Output of a DFT surrogate for materials that may not exist

Formula & Symmetry & Method & Elastic constant C$_{33}$ [GPa] \\
\hline
As1 Rb1 S2 & No. 15 & ML-r2SCAN+rVV10 and r2SCAN & 35 \\
Ti4PdRu3 & Pmmm & ML-r2SCAN & 322 \\
Zr$_{2}$Sn$_{2}$TeS & P4mm & ML-r2SCAN & 149 \\
La$_{5}$Sc$_{4}$Ga$_{4}$ intermetallic & I4/m & ML-r2SCAN & 76 \\
SrSn$_{12}$ intermetallic & I4/mmm & ML-r2SCAN & 68 \\
Ba5Ti2N7 & P-1 & ML-r2SCAN & 113 \\
K5AuSb2 & R-3m & ML-r2SCAN+rVV10 & 43 \\
NaLi$_{3}$SrB$_{6}$O$_{12}$ & R-3 & ML-r2SCAN & 104 \\
CeAgAl intermetallic & P-62m & ML-r2SCAN & 100 \\
titanium platinum niobium carbide Ti$_{3}$Pt$_{2}$NbC$_{6}$ & C2/m & ML-r2SCAN & 488 \\
Ga$_{7}$In intermetallic & Cmmm & ML-r2SCAN & 68 \\
Ba2GaGeAs & P21/m & ML-r2SCAN+rVV10 & 51 \\